Y₂O₃ (C2/m), O vacancy; ML-DFT-HSE06 (remark: further charges may be stable); E(0/−1) - E_VBM 5.2 eV
chalcopyrite MgSnSb₂, O-for-Sb substitution; ML-r²SCAN+rVV10 with HSE06 band edges (remark: further charges may be stable); E(0/−1) - E_VBM 0.3 eV
BaGaF₅ (P2₁2₁2₁), B-for-Ga substitution; ML-r²SCAN with HSE06 band edges (remark: further charges may be stable); E(0/−1) - E_VBM 7.6 eV
Ag2WS4 (I-42m), W on S's site; ML-r²SCAN+rVV10 with HSE06 band edges (remark: further charges may be stable); E(0/−1) - E_VBM 1.6 eV